Rough figures, taken from calculations and perturbed at random.

The association energy (positive = bound) for Ge_Si (q = 0) + Sn_Si (q = -1) ⇌ (Ge_Si–Sn_Si) (q = -1) obtained with approximate PBE0 for a Ge–Sn defect pair (GeSi–SnSi) in low quartz (silica) is about 0.29 eV.
For a Sc–H defect pair (Sc_Si–H_i) in 4H-silicon carbide (P63mc), the association energy (positive = bound) for neutral defects at the approximate HSE06 level of theory is about 3.64 eV.
Based on approximate HSE06, the transition level ε(-/3-) measured down from the CBM for a F–O defect pair (F_O–O_i) in A-type lanthana (remark: F_O–O_i(-1) has rearranged away from the named sites; the host may rearrange around F_O–O_i(-3)) is estimated at about -0.2 eV.
The approximate HSE06 prediction for the association energy (positive = bound) for Nb_W (q = -1) + V_S (q = 0) ⇌ (Nb_W–V_S) (q = -1) of a Nb–vacancy defect pair (NbW–VS) in 2H-tungsten disulfide is about 0.6 eV.
With the approximate HSE06 + SOC functional, the valence band offset of the first layer with respect to the second layer for the interface of GaAs with Ga0.125Al0.875As, (110) orientation, at the in-plane lattice constant of GaAs works out to 0.46 eV.
For a Zr–vacancy defect pair (ZrHf–VHf) in o-hafnia (Pca21) (remark: Zr_Hf–v_Hf can rearrange into a lower defect; v_Hf can rearrange into a lower defect), we find the approximate PBE0 association energy (positive = bound) for Zr_Hf (q = 0) + V_Hf (q = -2) ⇌ (Zr_Hf–V_Hf) (q = -2) to be -0.21 eV.
The approximate HSE06 prediction for the metastable transition level ε(+/0) measured down from the CBM of Al on Zn's site next to Cl on Te's site in ZnTe (F-43m) (remark: the host may rearrange around Al_Zn–Cl_Te(0); Al_Zn–Cl_Te can rearrange into a lower defect) is 1.24 eV.
Estimated n-type Schottky barrier for R-3m PtCoO2(0001) deposited on Pnma Sb2S3(101) (remark: this method failed a lab check: a barrier's change between two metals on one substrate) (approximate r2SCAN+rVV10 with HSE06 band edges): 1.17 eV.
[approximate r2SCAN] The Gibbs free energy of grain boundary segregation for Ir in an hcp Co matrix (T = 750 K) is -0.4 eV.
